crystal, space group, system, theory, remark, result
amorphous HfO2/Ni3La interface, -, -, ML-r²SCAN, a learned potential made the glass; this method failed a lab check, effective work function 3.50 eV
ZrPt2Al5, I4/mmm, -, ML-r²SCAN, -, shear modulus 86 GPa
MgGeTe2, R-3m, -, ML-HSE, -, predicted band gap 0.67 eV
Gd3O2S2, P6_3/mmc, -, ML-r2SCAN+rVV10, -, plasma frequency 1.76 eV
HfTi2B6, C2/m, (22-1) surface plane, ML-r2SCAN+rVV10, -, surface energy 3.38 J/m²
NiSb/GaN(10-10) interface, -, -, ML-r²SCAN, -, interface energy 1.71 J/m²
InTaO4, P21/c, -, ML-HSE, -, electronic permittivity 4.54
"In0.5Ga0.5As/In0.75Ga0.25As0.625P0.375 heterojunction, strained to InP (001)", -, -, ML-HSE06 + SOC, this method failed a lab check, hole barrier from the first layer into the second 0.13 eV
KZn2(BO3)Cl2, R32, -, ML-r²SCAN, -, hole mass 2.73 m_e
ordered AuGa1.5Al0.5, C222_1, -, ML-r²SCAN, -, plasma frequency 6.05 eV
Ti5Ga2In, I4/mmm, -, ML-r²SCAN, -, predicted band gap 0.00 eV
"Si0.8125Ge0.1875/Si0.78125Ge0.125Sn0.09375 heterojunction, strained to Si0.53125Ge0.46875 (001)", -, -, ML-HSE06 + SOC, this method failed a lab check, hole barrier from the first layer into the second -0.17 eV
Heusler Fe2TiAl, -, -, "ML-r2SCAN, quasi-harmonic to first order", -, mean linear thermal expansion at 300 K by r2SCAN 10.2 10⁻⁶/K
bilayer LiAlP2S6, -, -, ML-r2SCAN+rVV10, this method failed a lab check, work of separation 0.230 J/m²
NaSrAsS4, Ama2, -, ML-r2SCAN+rVV10, -, shear modulus 14.2 GPa
Ni(111)–SrF2(110) interface, -, -, ML-r2SCAN+rVV10 with HSE06 band edges, -, electron barrier 3.96 eV
RbK2Y3Pt12, P-3m1, -, ML-r²SCAN, -, formation energy -0.72 eV per atom
CuFe2O(GaO3)2, R32, -, ML-r²SCAN, -, formation energy -1.59 eV per atom
LiFeAsO3, P1, (1-21) surface plane, ML-r2SCAN+U, -, surface energy 0.47 J/m²
"TaPd2/Si(110) interface, with Y segregation", -, -, ML-r2SCAN with HSE06 band edges, this method failed a lab check, electron barrier 0.47 eV
K6Li6CePa2S12, Amm2, -, ML-r²SCAN, -, mean lattice thermal conductivity with one isotope of each element at 300 K by the Boltzmann equation in r2SCAN 1.65 W/(m K)
Ra4Sr3Ca2Cd3S12, Cmmm, "cadmium vacancy hopping, ion charge: 2, path: the easiest", ML-r2SCAN+rVV10 on a learned potential's paths, -, migration barrier 1.60 eV
La3Ir4Au4, Immm, "neutral Au vacancy, Au-rich", ML-r²SCAN, -, formation energy 0.99 eV
Cm AlGa3N4(010) [wurtzite (11-20)] on I-42d CuInS2(101), -, -, ML-r2SCAN+rVV10 with HSE06 band edges, -, valence offset (film less substrate) -1.21 eV
Ca2CuZn4Si3, P-4m2, -, ML-r²SCAN, -, plasma frequency 4.35 eV
amorphous Ni69Bi31 oxynitride with 35% N, -, -, ML-r2SCAN with HSE06's shift, a learned potential made the glass; this method failed a lab check, predicted Tauc gap 2.54 eV
"Al0.6875Ga0.3125As/Al0.25Ga0.75As0.8125Sb0.1875 heterojunction, strained to InP (001)", -, -, ML-HSE06 + SOC, this method failed a lab check, hole barrier from the first layer into the second -0.38 eV
HgZnSiSe4, I-4, N_Se center, ML-r2SCAN with HSE06 band edges, further charges may be stable, transition level above valence band (0/-1) 0.49 eV
Ca2Bi6Te9Se6, R3m, evaluated at temperature T = 300 K, ML-r2SCAN+rVV10, -, isotopically pure lattice thermal conductivity 0.84 W/(m K)
IrGa on 3C-SiC(110), -, -, ML-r2SCAN with HSE06 band edges, this method failed a lab check, electron barrier 0.72 eV
Hf2Nb3B6, Amm2, (001) surface plane, ML-RPBE, -, adsorption energy of OOH by RPBE 1.78 eV
Al2WO5, C2/m, Vac_W center, ML-HSE, further charges may be stable, transition level above valence band (0/-1) 0.98 eV